Estimates from a network trained on simulations for known or invented materials (not first-principles results):

ML-r2SCAN+D3 run on non-crystalline Ge48Ga33Si19 (remark: a learned potential made the glass) finished: formation energy = -0.3 eV/atom
ML-HSE06 with spin–orbit coupling run on Al0.0625Ga0.9375As0.6875P0.3125/In0.25Al0.5Ga0.25As0.0625P0.9375 on GaP(110) (remark: this method failed a lab check) finished: electron barrier from the first layer into the second = -0.3 eV
ML-r2SCAN+rVV10 run on I3In2Tl (space group P-3m1, #164) finished: estimated band gap = 1.4 eV
ML-r2SCAN run on O15Re5Sr4 (space group P-3c1, #165) finished: shear modulus = 87 GPa
ML-r2SCAN run on (101) Ag4Al4Y3 surface (space group Immm, #71) finished: surface energy = 1.3 J/m²
ML-r2SCAN+rVV10 run on As15Cs3K2Rb5 (space group P2_1, #4) finished: estimated band gap = 0.8 eV
ML-r2SCAN+rVV10 run on monolayer antimonene on Ag(110) finished: unrelaxed work of separation = 0.9 J/m²
ML-r2SCAN+rVV10 run on Cu2GeS3(010) with a trigonal GeO2(10-10) overlayer (remark: this method failed a lab check) finished: work of separation = 1.6 J/m²